Properties predicted by machine learning for materials that may not exist (not simulated directly).

ML-HSE06 + spin-orbit coupling gives the In0.125Al0.875As0.5Sb0.5/InxAl1−xSb (x = 0.4375) interface (substrate: In0.8125Al0.1875As(001)) an estimated band gap E_g of In0.4375Al0.5625Sb of 0.9 eV. ML-HSE06 + spin-orbit coupling predicts that CdS0.1875Te0.8125/Cd0.6875Mg0.3125S0.1875Te0.8125 on CdTe(001) has an estimated band gap E_g of Cd0.6875Mg0.3125S0.1875Te0.8125 of 1.5 eV. ML-HSE06 + spin-orbit coupling gives GaAs0.5625P0.4375/In0.4375Al0.5625As0.375Sb0.625 on InAs(001) an estimated band gap E_g of In0.4375Al0.5625As0.375Sb0.625 of 1.1 eV. ML-HSE06 + spin-orbit coupling predicts that the In0.25Al0.75As0.5625P0.4375/CdS1−xTex (x = 0.125) interface (substrate: GaAs(001)) has an estimated band gap E_g of CdS0.875Te0.125 of 1.6 eV. ML-HSE06 + spin-orbit coupling gives the AlxGa1−xSb (x = 0.9375)/In0.0625Al0.6875Ga0.25Sb interface (substrate: In0.875Al0.125As(001)) an estimated band gap E_g of In0.0625Al0.6875Ga0.25Sb of 1.2 eV. ML-HSE06 + spin-orbit coupling predicts that the In0.1875Ga0.8125As0.75P0.25/GaAs1−xSbx (x = 0.125) interface (substrate: GaAs(001)) has an estimated band gap E_g of GaAs0.875Sb0.125 of 1.0 eV. ML-HSE06 + spin-orbit coupling predicts that the InxGa1−xP (x = 0.25)/ZnS1−xSex (x = 0.3125) interface (substrate: GaP(110)) has an estimated band gap E_g of ZnS0.6875Se0.3125 of 2.9 eV. ML-HSE06 + spin-orbit coupling predicts that the Al0.125Ga0.875As0.625P0.375/Hg0.5Zn0.375Mg0.125S interface (substrate: Si0.75Ge0.25(001)) has an estimated band gap E_g of Hg0.5Zn0.375Mg0.125S of 1.5 eV. ML-HSE06 + spin-orbit coupling predicts that the In0.625Al0.375As0.875P0.125/ZnTe interface (substrate: GaSb(110)) has an estimated band gap E_g of ZnTe of 2.0 eV. ML-HSE06 + spin-orbit coupling predicts that the AlxGa1−xAs (x = 0.375)/ZnS0.4375Se0.1875Te0.375 interface (substrate: GaAs(110)) has an estimated band gap E_g of ZnS0.4375Se0.1875Te0.375 of 2.1 eV. ML-HSE06 + spin-orbit coupling gives the AlP1−xSbx (x = 0.125)/GaAs interface (substrate: GaAs0.375P0.625(001)) an estimated band gap E_g of GaAs of 1.4 eV. ML-HSE06 + spin-orbit coupling gives the Ge/Si1−xGex (x = 0.6875) interface (substrate: Si0.9375Sn0.0625(001)) an estimated band gap E_g of Si0.3125Ge0.6875 of 0.8 eV.